Estimated by a model fitted to DFT

ScS(100)/Cu$_2$SnTe$_3$(010) by ML-r2SCAN+rVV10 => work of separation 0.6 J/m²
SrPd$_2$(100)/NbAs(001) by ML-r2SCAN+rVV10 => work of separation 3 J/m²
trigonal GeO$_2$(10$\bar{1}$0)/Sr$_4$As$_2$O(101) by ML-r2SCAN+rVV10 => work of separation 2.2 J/m²
Ti$_3$Se$_4$(11$\bar{2}$0)/AgInSe$_2$(101) by ML-r2SCAN+rVV10 (remark: this method failed a lab check: work of separation) => work of separation 0.4 J/m²
V$_5$Si$_3$(101)/Ta(111) by ML-r2SCAN+rVV10 => work of separation 4.6 J/m²
Au(111)/NbAu$_2$(10$\bar{1}$0) by ML-r2SCAN+rVV10 => work of separation 3.9 J/m²
Pnma LaYO3(001) on P-43m Cu3TaTe4(110) by ML-r2SCAN+rVV10 => work of separation 0.8 J/m²
Nb$_5$Te$_4$(100)/SiTe$_2$(10$\bar{1}$0) by ML-r2SCAN+rVV10 => work of separation 0.7 J/m²
R-3c LaCuO3(11-20) on Pm-3m Sc3InN(110) by ML-r2SCAN+rVV10 => work of separation 5.1 J/m²
Sb(0001) deposited on YB$_2$(10$\bar{1}$1) by ML-r2SCAN+rVV10 (remark: this method has passed no lab check, and failed one on pairs that react) => work of separation 1.2 J/m²
Fm-3m SrSe(100) on I-42d CuAlS2(110) by ML-r2SCAN+rVV10 => work of separation 0.5 J/m²
Bi(01$\bar{1}$2)/TaB$_2$(10$\bar{1}$1) by ML-r2SCAN+rVV10 => work of separation 1.3 J/m²